Estimates, from a fitted model

For each compound: ML-estimated θ_D [K]; ML-estimated volume per atom [Å³]; ML-estimated thermal conductivity [W/(m K)]; ML-estimated enthalpy of formation [eV/atom]
DyNi3C = 312 12.50 12.4 -0.40
Gd2Al12Pt [P4/nbm] = 395 18.55 19.0 -0.40
BaHg2Sb2 = 157 30.7 1.03 -0.50
BaBi2Pt = 163 29.6 8.8 -0.74
Sc2SiRh = 357 17.75 7.8 -1.00
Na0.94Ca0.06Cu3Ru4O12 [Im-3] = 531 10.07 6.7 -1.13
Ti5W4 = 354 16.24 24.3 -0.07
Nb0.79Hf0.21 = 224 18.87 20.3 -0.06
Zr4V2O = 293 17.48 4.52 -0.88
In2LaPd2 = 175 22.0 17.0 -0.77
Mg2.9Cd0.1Dy0.4975Bi1.4925Te0.01 = 206 26.2 1.17 -0.39
SnPd2O4 = 380 11.99 8.9 -1.17
MnFe2As2 [I4/mmm] = 282 14.67 4.37 -0.24
Bi1.98Pb0.02PdPt = 162 22.0 30.2 -0.35
V0.99Rh1.01 = 426 13.55 43.1 -0.33
As2Pd3Si [P4332] = 217 15.71 9.0 -0.46
DyCu3Ru4S12 = 333 16.62 2.61 -0.70
VAuBi3 [Cmmm] = 105 25.9 6.5 -0.06
Sm26Pd8Te9 = 188 27.9 3.30 -1.05
BaCaGe = 222 33.3 1.07 -0.65
YbPdIn = 194 22.0 27.6 -0.79
NdP3 = 328 20.6 2.65 -0.91
Li2Se3B [P4332] = 195 21.4 1.99 -0.80
SrNbSi3 [I4mm] = 441 19.10 14.0 -0.51